Machine-learning estimates for known or invented materials (not simulated directly)

## Sr7W16SbO48 (space group P1)
ML-r²SCAN+U and HSE06 results
electronic permittivity: 4.4

## CaMoO$_{4}$(001)/W(110) interface
ML-r²SCAN+rVV10 with HSE06 band edges results
electron barrier: 0.7 eV

## amorphous Cu oxide
ML-DFT (r2SCAN) results
remark: a learned potential made the glass
static dielectric constant: 14

## MgMnSi (space group P4/nmm, tetragonal)
ML-r²SCAN, quasi-harmonic to first order results
mean linear thermal expansion at 300 K by r2SCAN: 15 10⁻⁶/K

## NbGe2 on AlN(000-1)
ML-DFT (r2SCAN) results
interface energy: 2.5 J/m²

## Sr2CrSnO6 (space group I4/mmm)
ML-r²SCAN+U results
remark: without LO-TO splitting
top optical phonon: 797 cm-1

## Cs$_{4}$MoO$_{5}$ (space group P$\bar{1}$, triclinic)
ML-DFT (r2SCAN) results
shear modulus: 9 GPa

## Sc (space group P6$_{3}$/mmc, hexagonal), dilute Te impurity
ML-DFT (r2SCAN) results
heat of solution from its element: -1.7 eV

## ScRh$_{3}$Si$_{2}$ (space group Imma, orthorhombic)
ML-DFT (r2SCAN) results
estimated band gap: 0.0 eV

## Te$_{2}$Ge(P$_{2}$O$_{7}$)$_{2}$ (space group C2/c, monoclinic), (110) slab
ML-r²SCAN+U results
surface energy: 0.5 J/m2

## HfO$_{2}$ (space group P2$_{1}$/c, monoclinic), (110) slab
an ML model of the study of adsorption in HSE06+D4 (starting from r²SCAN's structures) results
adsorption energy of F by HSE06+D4: 1.1 eV

## S-Si-As-Se glass (27 at.% Si, 16 at.% As and 12 at.% Se, balance S)
ML-hybrid DFT (HSE06) results
remark: a learned potential made the glass
estimated gap without tail states: 3.0 eV